Estimated by a model fitted to DFT

* P63/mmc Ti3Al(10-10)/I41md NbAs(001) interface: ML-estimated r2SCAN+rVV10 separation work 4.45 J/m2
* P42/nmc HfO2(001)/Fm-3m ZrO2(110) interface: ML-estimated r2SCAN+rVV10 separation work 2.37 J/m2